Machine-learning estimates, not calculations

When Ga on Al's site next to interstitial Li in wurtzite AlN (space group P63mc) is calculated with ML-HSE06, the E_bind for (Ga(Al)–Li(i))′ from Ga(Al)^{×} + Li(i)′ (isolated defects minus complex) is 0.59 eV.

We ran ML-predicted HSE06 on B on Hf's site next to interstitial Ni in monoclinic HfO2 (space group P21/c) and found that its E_bind for (B(Hf)–Ni(i))^{•} from B(Hf)′ + Ni(i)^{••} (isolated defects minus complex) is 2.14 eV.

We ran ML-predicted HSE06 on interstitial Nb diffusion in bixbyite Y2O3 (singly positive) and found that its migration barrier is 2.04 eV.

When interstitial Ta diffusion in 4H-SiC (singly positive) is calculated with surrogate r2SCAN, the migration barrier is 2.25 eV.